Machine-learning estimates, not calculations

Crystal  Space group  System  Method  E_b (isolated defects minus complex) for Al_Ge⁻ + Zn_Ge²⁻ + h⁺ ⇌ (Al_Ge–Zn_Ge)²⁻ [eV]
diamond-cubic germanium  Fd-3m  (Al_Ge + Zn_Ge) complex  ML-predicted hybrid DFT (HSE06)  -0.41